Neural-network predictions (not calculations).

ML-DFT-r2SCAN run on Al8Fe4Mg in I4/mmm, tetragonal finished: figure of merit ρ0λ = 15.4 ×10⁻¹⁶ Ω m²
ML-DFT-r2SCAN run on AlV3Sn4 in Pmm2, orthorhombic finished: figure of merit ρ0λ = 42.9 ×10⁻¹⁶ Ω m²
ML-DFT-r2SCAN run on Ru2CrV3Mn6 in Pmc21, orthorhombic finished: figure of merit ρ0λ = 19.6 ×10⁻¹⁶ Ω m²
ML-DFT-r2SCAN run on Al2Mg5 in C2/c, monoclinic finished: figure of merit ρ0λ = 16.4 ×10⁻¹⁶ Ω m²